Estimates from a network trained on simulations for real and hypothetical materials:

triclinic B2Ba3Ca3N8W (P-1, #2), V_Ba by ML-HSE06 hybrid DFT (remark: further charges may be stable) => transition level above valence band (+1/0) 0.38 eV